{"formula": "Pt9 Y1 Zn2", "sg": "R3̄m, No. 166", "xc": "ML-r²SCAN", "plasma energy ħω_p [eV]": 3.99}
{"formula": "Ni1 O6 Sb1 Sc2", "sg": "P3̄1m, No. 162", "xc": "ML-r2SCAN+U", "plasma energy ħω_p [eV]": 1.53}
{"formula": "Ce1 La2 Li1", "sg": "Pc, No. 7", "xc": "ML-r²SCAN", "plasma energy ħω_p [eV]": 1.68}
{"formula": "Pt2Cu2As", "sg": "Ccc2", "xc": "ML-r²SCAN", "plasma energy ħω_p [eV]": 4.06}